Surrogate-model predictions

crystal & theory & remark & W_sep [J/m^2] \\
\hline
Fm-3m Au(111) on a Fd-3m YRh2(100) substrate & ML-estimated r2SCAN+rVV10 & - & 3.21 \\
P6_3/mmc Hf2S(0001) on a P2_1/c Pd7Se2(001) substrate & ML-estimated r2SCAN+rVV10 & - & 4.3 \\
P63/mmc MnAs(10-10) on I4/mmm MoSi2(110) & ML-estimated r2SCAN+rVV10 & - & 1.95 \\
P-31m CaSb2O6(10-12) on a Pnna GeAsSe(001) substrate & ML-estimated r2SCAN+rVV10 & - & 0.34 \\
Pm-3m LiTl(111) on a P6_3/mmc Ti2AlN(0001) substrate & ML-estimated r2SCAN+rVV10 & - & 2.55 \\
Rh(001)/YAlO3(001) stack & ML-estimated r2SCAN+rVV10 & this method failed a lab check: a work of adhesion's change between two substrates & 1.81 \\
P-42_1m BaSe3(100) on a P-6m2 InSe(0001) substrate & ML-estimated r2SCAN+rVV10 & - & 0.27 \\
Pmmn Cu3Al(021) on a Pnma TcP3(100) substrate & ML-estimated r2SCAN+rVV10 & this method failed a lab check: work of separation & 2.11 \\